According to ML-HSE06 + spin-orbit coupling, In0.625Ga0.375As0.1875P0.8125/AlAs on GaAs(110) (remark: this method failed a lab check) has a conduction-band offset (second layer minus the first layer) of 0.13 eV.